Neural-network predictions (not calculations)

Formula, Symmetry, Theory, AU
Pd3SnSb, Cm, ML-r2SCAN, 0.9
ScRh, P1, ML-r2SCAN, 0.13
Y2Cu4Bi3Ni, P-4m2, ML-r2SCAN, 0.5
Ta2BaGe, P4/mmm, ML-r2SCAN, 4
Ca2Mg2AlPt8Au18, P4/mbm, ML-r2SCAN, 0.7
Mg2Zr2Ag, I4/mmm, ML-r2SCAN, 1.2
KIrSb, P4/nmm, ML-r2SCAN+rVV10, 4
SbOCl3, Pnma, ML-r2SCAN+rVV10, 1.0